Approximate values from a learned model for real and hypothetical materials (not simulated directly):

[ML-r2SCAN+rVV10] Sr15As6H18Se6N8 in P-1: effective mass of electrons = 0.8 m_e
[ML-r2SCAN+rVV10] SrBiCuSe3 in P21/m: effective mass of electrons = 0.4 m_e